## InP(110) contacted by ScPt₃
ML-r²SCAN with HSE06 band edges results
remark: this method failed a lab check
Schottky barrier height for electrons: 0.30 eV

## BaGa2O(BO3)2 (P-6)
ML-r2SCAN results
static dielectric constant: 7.5

## Mg₂SnGeN₄ (Pmn2₁, no. 31), C_N
ML-r²SCAN with HSE06 band edges results
remark: further charges may be stable
(0/+1) CTL above the VBM: 0.43 eV

## Ag₂BaInF₇ (Imma, no. 74), interchange of one In atom and one Ba atom, charge: 0
ML-r2SCAN results
E_f (close antisite pair): 1.76 eV

## C₅H₁₂ClNO₂ (P2₁, no. 4)
ML-r2SCAN results
static dielectric constant: 4.17

## K₂Na₄Be₂O₅ (P4₂/mnm, no. 136), Zn_Be
ML-HSE06 results
remark: further charges may be stable
(-1/0) CTL above the VBM: 3.98 eV

## amorphous SiBOxNy (Si:B = 88:12, O:N = 74:26)
ML-r²SCAN+rVV10 results
remark: a learned potential made the glass
Young's modulus: 97 GPa

## Ag₂Te₂Se₃ (P-1, no. 2)
ML-r²SCAN+rVV10 results
predicted band gap: 0.00 eV

## interface between NiW and amorphous ZrO₂
ML-r2SCAN results
remark: a learned potential made the glass; this method failed a lab check
metal gate effective work function: 4.20 eV

## MgZn₇Se₈ (F-43m, no. 216), Li_Zn
ML-HSE06 results
remark: further charges may be stable
(-1/0) CTL above the VBM: 0.12 eV

## HfTa₈ (I4/mmm, no. 139)
ML-r2SCAN results
modulus of rigidity (G): 57 GPa

## NbV₃O₁₀ (P4/n, no. 85), Va_O migration, ion charge: -2, path: the easiest
ML-r²SCAN on a learned potential's paths results
migration energy ΔE_m: 0.79 eV

## MgMn3Se4 (I-42m), Cu on Mg's site, in the growth that favours it most
ML-r²SCAN with HSE06 band edges results
remark: further charges may be stable
energy of defect formation with the Fermi level at the gap centre: 0.20 eV

## Zr2Pd2InAs (I-42d)
ML-r2SCAN results
m_h: 1.19 m₀

## Au(001)/calcite-structured MgCO₃(10−14) stack
ML-r²SCAN+rVV10 with HSE06 band edges results
Schottky barrier height for electrons: 3.32 eV

## Na₈ZnCo₃Ge₄O₁₆ (Cc, no. 9)
ML-r²SCAN+rVV10 results
predicted band gap: 1.35 eV